Formula & Symmetry & System & Functional & Remark & Transition level above valence band (0/-1) [eV] \\
\hline
BeMg₂Se₂Te & P3m1, no. 156 & tellurium antisite on the magnesium site & ML-r2SCAN+rVV10 with HSE06 band edges & further charges may be stable & 1.65 \\